Approximate values: calculated results with some random noise added.

Note that the approximate r²SCAN with hybrid band edges electron barrier for the interface between amorphous Ga0.8Ba0.2O1.4 and InAs (remark: a learned potential made the glass; this method failed its lab check) is about 1.51 eV.
Density functional theory with approximate r²SCAN (Ansatz, unrelaxed, k points: 4) puts the shift of the electron barrier for the boron impurity occupying germanium site 3 in plane 4, surrounded by 2 Ge and 2 Si, at an amorphous Ti0.50(Si,Ge)0.50 contact on Si0.5Ge0.5 (sample 1) at about 0.77 eV.
Estimated conduction offset (film less substrate) for the cubic SrSe(100)/trigonal HfS2(0001) heterojunction (approximate r²SCAN+rVV10 with HSE06 band edges): 2.2 eV.
Next is B_Al, B_Ga or B_In at the In0.5Al0.5As/In0.5Ga0.5As(001) interface (1.44×10¹⁴/cm²), where approximate r²SCAN puts the energy relative to the main interface site (in place of Al, in the interior of In0.5Al0.5As) at about 0.09 eV.
Turning to Sb in place of Si at the interface of GaP on Si(001) (1.69×10¹⁴ per cm²), the approximate HSE segregation energy (from the interior of Si) amounts to about 0.01 eV.
For the valence band offset (AlAs less GaAs) for the AlAs-on-GaAs(001) heterointerface, the approximate HSE value is -0.5 eV.
Evaluating the transition level below conduction band (-1/-2) for a defect pair of a Li atom occupying a Mg lattice site and a Na atom occupying a Mg lattice site in MgO (magnesia) with approximate HSE gives 5.8 eV.
This section concerns the VB(111)/Ru(0001) interface, whose work of separation in approximate r²SCAN+rVV10 is about 5.20 J/m².
For a defect pair of Si on a lattice site and Si on a lattice site in diamond (carbon), the approximate HSE binding energy (positive if they attract) (Si_C(0) + Si_C(0) → Si_C–Si_C(0)) is about -3.10 eV.
Within the approximate HSE approximation, the binding energy (positive if they attract) (between neutral defects) for a defect pair of a F atom occupying a S lattice site and a Nb atom occupying a Mo lattice site in 2H-molybdenum disulphide takes the value about 1.70 eV.
For Be-doped Mo at 900 K, we find the approximate r²SCAN segregation energy at the deepest site to be about -1.6 eV.
